formula	method	remark	Young modulus [GPa]
amorphous 57.9SiO<sub>2</sub>–20.7Al<sub>2</sub>O<sub>3</sub>–17.2K<sub>2</sub>O–4.1MgO (mol%)	ML-r²SCAN+rVV10	a learned potential made the glass	53
Zr<sub>88</sub>Co<sub>12</sub> amorphous alloy	ML-r²SCAN	a learned potential made the glass; the modulus is about 15% above a fully relaxed glass's	65
a-Si<sub>0.66</sub>Mg<sub>0.34</sub>O<sub>0.83</sub>N<sub>0.553</sub>	ML-r²SCAN+rVV10	a learned potential made the glass	142
a-Sb<sub>37</sub>Y<sub>26</sub>Se<sub>37</sub>	ML-r²SCAN+rVV10	a learned potential made the glass	41.1